Estimated by a model fitted to DFT

Within ML-predicted r2SCAN+rVV10, an antifluorite Rh<sub>2</sub>P(100)/L21 Co<sub>2</sub>FeAl(110) junction is found to have an ideal work of separation of 4.66 J/m². a fluorite-type NiSi<sub>2</sub>(110)/hexagonal Mg(0001) junction was studied in ML-predicted r2SCAN+rVV10, where its ideal work of separation equals 1.67 J/m². a cubic Li<sub>2</sub>AgSb(110)/cubic Li<sub>2</sub>Se(110) junction was studied in ML-predicted r2SCAN+rVV10, where its ideal work of separation equals 0.5 J/m². Within ML-predicted r2SCAN+rVV10, I41md NbAs(103) on I4mm BaSrTi2O6(100) [perovskite (110)] (remark: this method failed a lab check: work of separation) is found to have an ideal work of separation of 1.01 J/m². Within ML-predicted r2SCAN+rVV10, Pnma Ni2Si(001) on I4/mmm NbPd3(101) is found to have an ideal work of separation of 4.85 J/m². a tetragonal Zr<sub>3</sub>GeO<sub>8</sub>(103)/rhombohedral CaCN<sub>2</sub>(11-20) junction was studied in ML-predicted r2SCAN+rVV10, where its ideal work of separation equals 1.27 J/m². Within ML-predicted r2SCAN+rVV10, a cubic YB<sub>12</sub>(111)/cubic MgSe<sub>2</sub>(100) junction (remark: this method failed a lab check: work of separation) is found to have an ideal work of separation of 1.23 J/m². Within ML-predicted r2SCAN+rVV10, Pm-3m CoAl(111) on Cmcm AgCuS(100) (remark: this method failed a lab check: work of separation) is found to have an ideal work of separation of 2.7 J/m².